Estimates for ideal, clean interfaces

compound  theory  work of separation W_sep [J m⁻²]
Pm-3m SrTl(110) on P63/mcm Zr5Si3(10-10)  ML-predicted r2SCAN+rVV10  2.2